formula  theory  remark  hole barrier from the first layer into the second [eV]
AlSb/In₀.₁₂₅Al₀.₄₃₇₅Ga₀.₄₃₇₅Sb interface grown on Al₀.₁₂₅Ga₀.₈₇₅Sb(001)  ML-HSE06+SOC  this method failed a lab check  -0.30
GaSb/In₀.₃₇₅Ga₀.₆₂₅As₀.₃₁₂₅Sb₀.₆₈₇₅ interface grown on InP(001)  ML-HSE06+SOC  this method failed a lab check  0.12
Zn₀.₆₈₇₅Mg₀.₃₁₂₅S₀.₆₂₅Te₀.₃₇₅/AlGaAs (93.75% Al) interface grown on AlAs(110)  ML-HSE06+SOC  this method failed a lab check  -0.26
InGaAs (25% In)/Al₀.₅Ga₀.₅As₀.₃₇₅Sb₀.₆₂₅ interface grown on In₀.₃₇₅Al₀.₆₂₅As(001)  ML-HSE06+SOC  this method failed a lab check  -0.35
InAs/InGaP (75% In) interface grown on InP(001)  ML-HSE06+SOC  this method failed a lab check  0.49
In₀.₂₅Al₀.₆₈₇₅Ga₀.₀₆₂₅As₀.₄₃₇₅P₀.₅₆₂₅/MgSSe (75% Se) interface grown on ZnSe(001)  ML-HSE06+SOC  this method failed a lab check  1.40
InP/In0.1875Al0.8125As0.5Sb0.5 on InP(001)  ML-HSE06+SOC  this method failed a lab check  -0.57
InGaAs (31.25% In)/AlGaAs (25% Al) interface grown on InP(001)  ML-HSE06+SOC  this method failed a lab check  0.04
SiGe (18.75% Ge)/Zn₀.₇₅Mg₀.₂₅S₀.₅Se₀.₃₁₂₅Te₀.₁₈₇₅ interface grown on Si(001)  ML-HSE06+SOC  this method failed a lab check  0.68
ZnSe/In₀.₁₂₅Al₀.₃₁₂₅Ga₀.₅₆₂₅As₀.₈₇₅Sb₀.₁₂₅ interface grown on GaAs(001)  ML-HSE06+SOC  this method failed a lab check  -1.06
In₀.₀₆₂₅Ga₀.₉₃₇₅As₀.₁₂₅P₀.₈₇₅/InP interface grown on In₀.₃₄₄Ga₀.₆₅₆P(001)  ML-HSE06+SOC  this method failed a lab check  -0.08
GaPSb (50% Sb)/Hg₀.₂₅Zn₀.₇₅S₀.₅Se₀.₅ interface grown on ZnS₀.₃₇₅Se₀.₆₂₅(110)  ML-HSE06+SOC  this method failed a lab check  1.30
AlAsP (43.75% P)/In₀.₃₇₅Al₀.₆₂₅As₀.₁₈₇₅P₀.₈₁₂₅ interface grown on GaAs(001)  ML-HSE06+SOC  this method failed a lab check  -0.01
In₀.₀₆₂₅Al₀.₈₇₅Ga₀.₀₆₂₅Sb/InAs interface grown on GaAs₀.₅Sb₀.₅(001)  ML-HSE06+SOC  this method failed a lab check  0.42
In0.125Al0.1875Ga0.6875As0.5625P0.4375/In0.3125Al0.6875P on ZnS0.3125Te0.6875(110)  ML-HSE06+SOC  this method failed a lab check  0.49
In₀.₀₆₂₅Al₀.₆₂₅Ga₀.₃₁₂₅N/In₀.₁₂₅Al₀.₆₂₅Ga₀.₂₅N interface grown on AlN(0001)  ML-HSE06+SOC  this method failed a lab check  -0.13
InGaSb (18.75% In)/InGaP (6.25% In) interface grown on Al₀.₁₈₇₅Ga₀.₈₁₂₅P(001)  ML-HSE06+SOC  this method failed a lab check  1.84
InGaSb (25% In)/AlGaSb (25% Al) interface grown on InSb(110)  ML-HSE06+SOC  this method failed a lab check  0.06
InGaN (12.5% In)/CdZnO (6.25% Cd) interface grown on In₀.₀₆₂₅Ga₀.₉₃₇₅N(0001)  ML-HSE06+SOC  this method failed a lab check  0.00
AlAs0.4375Sb0.5625/InP on InAs0.3125P0.6875(001)  ML-HSE06+SOC  this method failed a lab check  0.42
In0.25Al0.125Ga0.625N/In0.0625Al0.25Ga0.6875N on GaN(0001)  ML-HSE06+SOC  this method failed a lab check  0.29
InP/GaAs0.8125Sb0.1875 on Al0.8125Ga0.1875As(001)  ML-HSE06+SOC  this method failed a lab check  -0.57
In₀.₂₅Ga₀.₇₅As₀.₆₈₇₅Sb₀.₃₁₂₅/InP interface grown on InP(001)  ML-HSE06+SOC  this method failed a lab check  0.76
In₀.₉₃₇₅Al₀.₀₆₂₅As₀.₈₇₅Sb₀.₁₂₅/InSb interface grown on In₀.₀₆₂₅Ga₀.₉₃₇₅Sb(001)  ML-HSE06+SOC  this method failed a lab check  -0.77
GaAsP (50% P)/In₀.₆₈₇₅Al₀.₂₅Ga₀.₀₆₂₅As₀.₉₃₇₅P₀.₀₆₂₅ interface grown on In₀.₁₂₅Ga₀.₈₇₅As(001)  ML-HSE06+SOC  this method failed a lab check  -0.12
GaSb/In₀.₁₈₇₅Al₀.₈₁₂₅As₀.₁₈₇₅Sb₀.₈₁₂₅ interface grown on In₀.₂₅Al₀.₇₅Sb(001)  ML-HSE06+SOC  this method failed a lab check  0.46
InAsP (37.5% P)/InGaAs (62.5% In) interface grown on In₀.₆₂₅Ga₀.₃₇₅As₀.₄₃₇₅P₀.₅₆₂₅(110)  ML-HSE06+SOC  this method failed a lab check  -0.06
Al₀.₅Ga₀.₅As₀.₆₈₇₅Sb₀.₃₁₂₅/ZnSeTe (12.5% Te) interface grown on Ge(110)  ML-HSE06+SOC  this method failed a lab check  1.02
In₀.₅Al₀.₁₂₅Ga₀.₃₇₅As₀.₆₈₇₅P₀.₃₁₂₅/Al₀.₈₇₅Ga₀.₁₂₅As₀.₅Sb₀.₅ interface grown on InP(110)  ML-HSE06+SOC  this method failed a lab check  -0.18
In0.0625Al0.1875Ga0.75As/In0.375Ga0.625As0.625P0.375 on GaAs(001)  ML-HSE06+SOC  this method failed a lab check  -0.01
AlAs0.875P0.125/In0.6875Al0.3125As on GaAs(001)  ML-HSE06+SOC  this method failed a lab check  -0.68
InGaAs (12.5% In)/In₀.₁₂₅Al₀.₈₇₅As₀.₆₈₇₅P₀.₃₁₂₅ interface grown on GaAs(001)  ML-HSE06+SOC  this method failed a lab check  0.66